Estimates, from a fitted model

Columns: ML-estimated enthalpy of formation from the elements [eV/atom]; ML-estimated bulk modulus [GPa]; ML-estimated melting point [K]
Ni2Ir3 | 0.01 292 1941
In2 Ti1 | -0.23 82 1288
Ge1 Rb2 Te3 | -0.75 13.1 827
Cu3 Ni5 | -0.02 169 1394
Li2 O3 Se1 | -1.77 40.1 904
Li1 S2 Zn1 | -1.12 52 1320
La5 Nb1 O18 Ti4 | -3.57 142 1970
F1 O1 Tb1 | -4.21 140 2425
Cl3 Cs3 Cu1 O16 Se1 | -0.74 18.0 564
InCl3 (indium trichloride) | -1.40 13.4 681
Ca1.8In1.2O4 | -2.61 127 1973
Ca1 F3 Na1 | -3.72 57 1274
Ga1 Ho1 O3 | -3.14 188 2112
cubic K2SnF6 (dipotassium hexafluorostannate) [No. 225] | -2.97 24.1 986
Ru5 Si3 | -0.48 254 2024
TlCl3 | -0.82 12.9 437